Values estimated by a neural network for materials that may not exist (not first-principles results)

With ML-r2SCAN meta-GGA, we obtain for Ba2 Mg3 P1 S4 Si1 Ti3 (P4/mmm) a predicted bandgap energy of 0.00 eV.
With ML-r2SCAN with hybrid band edges, we obtain for a-Y0.8Sm0.2O1.5 on top of InAs (remark: a learned potential made the glass; this method failed a lab check; 4f levels left out) a CBO (Y0.8Sm0.2O1.5 relative to InAs) of 3.08 eV.
Calculations on the Co1 Nd2 O14 Se2 Te2(001) surface (P-1) with ML-r2SCAN+U yield a γ_surf of 0.44 J/m^2.
Calculations on the zinc gallium niobium oxide Zn2GaNbO6 (R3) (T = 300 K) with ML-r2SCAN meta-GGA yield an isotope-pure lattice thermal conductivity (LTC) of 3.4 W/(m K).
With ML-r2SCAN meta-GGA, we obtain for intermetallic Au2Ag5Ir3 (C2/m) a predicted bandgap energy of 0.00 eV.
Calculations on ordered Sn0.5Ge0.5Te (Pmc21) with ML-HSE06 hybrid DFT yield a predicted bandgap energy of 0.56 eV.
Calculations on the Be1 O12 Se3 Zn2(001) surface (P-4m2) (from the bulk band edges) with ML-r2SCAN+U yield a VBM depth below vacuum of 8.48 eV.
Calculations on interstitial H in Pb4ZrGe3O12 (I4mm) (in the growth that favours it most) with ML-r2SCAN with HSE06 band edges (remark: further charges may be stable) yield a defect formation energy at mid-gap of 0.46 eV.
Calculations on glassy HfO2–Ta2O5–SrO (53.7 mol% HfO2, 22 mol% Ta2O5, 24.4 mol% SrO) with ML-r2SCAN+rVV10 (remark: a learned potential made the glass) yield a Young's modulus E of 102 GPa.
With ML-r2SCAN+rVV10, we obtain for Ag1 Bi2 Cl1 Se3 (P21/m) an average electron effective mass of 0.264 m0.
With ML-r2SCAN meta-GGA, we obtain for the skutterudite-type NiSb3(301) surface a workfunction of 4.56 eV.
Calculations on two-layer MoVS4 with ML-r2SCAN+rVV10 (remark: this method failed a lab check) yield a reversible work of separation per unit interface area of 0.366 J/m^2.